49.3Bi2O3·26.9PbO·23.9GeO2 glass by ML-r²SCAN (remark: a learned potential made the glass) → static dielectric constant 22.2
29Ga2O3·46.5SiO2·24.5HfO2 glass by ML-r²SCAN (remark: a learned potential made the glass) → static dielectric constant 9.0
Hf51Ta16Se33 glass by ML-r²SCAN (remark: a learned potential made the glass) → static dielectric constant 18.2
63BaO·37HfO2 glass by ML-r²SCAN (remark: a learned potential made the glass) → static dielectric constant 15.7
amorphous Hf45Ti27Al26Ba2 oxynitride with 28% N by ML-r²SCAN (remark: a learned potential made the glass) → static dielectric constant 20.7
amorphous Hf70Sc18Al12 oxynitride with 9% N by ML-r²SCAN (remark: a learned potential made the glass) → static dielectric constant 19.2
44.9P2O5·55.1MgO glass by ML-r²SCAN (remark: a learned potential made the glass) → static dielectric constant 5.62
Si0.43B0.32Sr0.19Mg0.06O0.762N0.552 glass by ML-r²SCAN (remark: a learned potential made the glass) → static dielectric constant 7.7